Source of all values: a machine-learned model estimating the named method's output, not calculations or measurements. Some random noise has been added.

We consider an As–Cr defect pair (As_O–Cr_i) in rhombohedral perovskite LaAlO3, for which the ML-estimated HSE06 hybrid DFT association energy (isolated defects minus complex) for neutral defects is 4.3 eV.
Note on a defect pair of a vacant Se site and a Nb interstitial in zinc-blende ZnSe: binding energy for neutral defects (> 0 is attractive) with ML-estimated HSE06 hybrid DFT is 2.6 eV.
The binding energy of the complex for neutral defects (> 0 is attractive) that ML-estimated HSE06 hybrid DFT assigns to Hf on Ge's site next to Pd on Ge's site in diamond-cubic Ge (Fd-3m) is 1.21 eV.
Note on a pair made of a Li interstitial and a B interstitial in molybdenite (MoS$_{2}$) (P6$_{3}$/mmc, #194): association energy for neutral pair from neutral constituents (> 0 is attractive) with ML-estimated HSE06 hybrid DFT is about 0.9 eV.
Question: For the W–Ta complex (W(i)–Ta(i)) in cubic GaAs, what is the binding energy (positive if they attract) (between neutral defects) in ML-estimated HSE06 hybrid DFT? Answer: 1.33 eV.
For the binding energy E_b (neutral pair from neutral constituents, isolated defects minus complex) for the Mo–Fe complex (Moᵢ–Fe_Ge) in diamond-cubic Ge, the ML-estimated HSE06 hybrid DFT value is 2.07 eV.
For the pair binding energy (positive if bound) for neutral pair from neutral constituents of Ru on Ce's site next to interstitial W in ceria (CeO2) (Fm-3m), ML-estimated HSE06 hybrid DFT yields 4.5 eV.
The ML-estimated HSE06 hybrid DFT number for the E_bind (neutral pair from neutral constituents, positive means attraction) of a defect pair of substitutional lithium on the germanium site and substitutional barium on the silicon site in zinc blende SiGe (F-43m, chemically ordered alloy) is 2.9 eV.
For Mnᵢ-P_{Ge} in zinc-blende Si₀.₅Ge₀.₅ (modeled as an ordered alloy), the pairing energy (neutral defects, positive if bound) at the ML-estimated HSE06 hybrid DFT level of theory is 0.71 eV.
If you need the segregation energy (negative when the best interface site is more stable than a site inside the semiconductor) for interstitial vanadium sitting between the VPt2 film and the Si(110) surface (remark: an idealized interface), ML-estimated r2SCAN meta-GGA gives -1.8 eV.
